Surrogate-model predictions

Within ML-r2SCAN+rVV10, P4/mbm Mo3B2(100) on I41md TaP(101) is found to have a work of separation of 4.06 J/m². Within ML-r2SCAN+rVV10, a film of PdSb2 (100) on NbB (010) is found to have a work of separation of 2.9 J/m². Within ML-r2SCAN+rVV10, a film of CoB (110) on Cd (10-11) is found to have a work of separation of 2.62 J/m². P21/c Co2Al9(001) on R-3m RbNdO2(0001) was studied in ML-r2SCAN+rVV10 (remark: this method failed a lab check: work of separation), where its work of separation equals 0.39 J/m². Within ML-r2SCAN+rVV10, the Nb (110)/Al-terminated Ti3AlC2 (0001) interface (remark: this method has passed no lab check, and failed one on pairs that react) is found to have a work of separation of 3.93 J/m². a film of CuAu3 (111) on Co2MnGa (110) was studied in ML-r2SCAN+rVV10, where its work of separation equals 3.02 J/m². a film of Au (111) on Nb3Si2 (100) was studied in ML-r2SCAN+rVV10, where its work of separation equals 3.24 J/m². Within ML-r2SCAN+rVV10, a film of V2AlC (0001) on TlI (001) (remark: this method failed a lab check: work of separation) is found to have a work of separation of 1.46 J/m². a film of V5Si3 (101) on Ag (110) was studied in ML-r2SCAN+rVV10, where its work of separation equals 2.28 J/m². Pnma NiGe(001) on R3m InSe(0001) was studied in ML-r2SCAN+rVV10 (remark: this method failed a lab check: work of separation), where its work of separation equals 0.37 J/m². a film of Zr2Ni (211) on NaCl (100) was studied in ML-r2SCAN+rVV10 (remark: this method failed a lab check: work of separation), where its work of separation equals 0.57 J/m². Within ML-r2SCAN+rVV10, TiN(001) on TiAl-ended Ti3AlC(111) (antiperovskite structure) (remark: this method has passed no lab check, and failed one on pairs that react) is found to have a work of separation of 2.69 J/m². Within ML-r2SCAN+rVV10, a film of Ti2AlC (0001) on Ba3P2O8 (0001) (remark: this method failed a lab check: work of separation) is found to have a work of separation of 0.44 J/m². Within ML-r2SCAN+rVV10, a film of Al (100) on CeO2 (110) (remark: this method failed a lab check: work of separation) is found to have a work of separation of 1.45 J/m². Within ML-r2SCAN+rVV10, a film of V6Si5 (010) on SrV2O6 (001) (remark: this method failed a lab check: work of separation) is found to have a work of separation of 1.79 J/m². a film of Be (10-11) on Sr (0001) was studied in ML-r2SCAN+rVV10, where its work of separation equals 1.79 J/m². Within ML-r2SCAN+rVV10, a film of LaGa2 (0001) on hexagonal Si3N4 (10-10) (remark: this method failed a lab check: work of separation) is found to have a work of separation of 2.96 J/m². a film of ZnSnF6 (11-20) on TiO2 (100) (P4_2/mnm) was studied in ML-r2SCAN+rVV10, where its work of separation equals 1.07 J/m². a film of GdScO3 (001) on Sr2Nb2O7 (010) was studied in ML-r2SCAN+rVV10, where its work of separation equals 1.53 J/m². a film of TmN (100) on BAs (100) was studied in ML-r2SCAN+rVV10, where its work of separation equals 2.51 J/m². P63/mmc NbSe2(0001) on Pm-3m RuAl(100) was studied in ML-r2SCAN+rVV10, where its work of separation equals 2.8 J/m². Within ML-r2SCAN+rVV10, a film of YbIn (110) on Bi2TeO6 (010) (remark: this method failed a lab check: work of separation) is found to have a work of separation of 3.16 J/m². a film of NiS (11-20) on MgB2 (10-11) was studied in ML-r2SCAN+rVV10, where its work of separation equals 1.95 J/m². Ag(111) on KBr(001) (rock salt structure) was studied in ML-r2SCAN+rVV10 (remark: this method failed a lab check: a work of adhesion's change between two substrates), where its work of separation equals 0.38 J/m². Within ML-r2SCAN+rVV10, a film of InGaSb2 (100) [zincblende (110)] on ScF3 (110) is found to have a work of separation of 0.41 J/m². P63/mmc InSe(0001) on P-3m1 SnSe2(0001) was studied in ML-r2SCAN+rVV10, where its work of separation equals 0.28 J/m². Within ML-r2SCAN+rVV10, a film of NaYS2 (0001) on TlCl (110) is found to have a work of separation of 0.56 J/m². Fm-3m Yb(111) on R-3m MoB2(01-12) was studied in ML-r2SCAN+rVV10, where its work of separation equals 2.61 J/m². Within ML-r2SCAN+rVV10, a film of Cr (110) on In4Te3 (010) (remark: this method failed a lab check: work of separation) is found to have a work of separation of 1.46 J/m². Within ML-r2SCAN+rVV10, a film of LaPt2 (100) on Ba2HfS4 (001) (remark: this method failed a lab check: work of separation) is found to have a work of separation of 1.13 J/m². a film of Mn5Ge3 (10-10) on Sr4As2O (001) was studied in ML-r2SCAN+rVV10 (remark: this method failed a lab check: work of separation), where its work of separation equals 0.88 J/m². Within ML-r2SCAN+rVV10, a film of LaCuOSe (100) on GaAs (110) is found to have a work of separation of 0.56 J/m².